Surrogate-model predictions for real and hypothetical materials (not first-principles results):

Calculations on the BaLi3CaIn2 (010) surface (Amm2) with ML-DFT-LDA yield a surface energy per unit area of 0.60 J m⁻².
Calculations on amorphous 44.9Y2O3·34.8TiO2·20.3ZrO2 with ML-r2SCAN+rVV10 (remark: a learned potential made the glass) yield an energy of formation from the elements of -3.73 eV per atom.
With ML-HSE06+SOC, we obtain for the interface of Al0.6875Ga0.3125Sb with MgS0.625Se0.375 on GaSb(001) (remark: this method failed a lab check) a conduction band discontinuity ΔEc (positive if higher in MgS0.625Se0.375) of -0.23 eV.
With ML-r2SCAN and r2SCAN+rVV10, we obtain for AgCoGeS4 (I-4) a static εr of 10.7.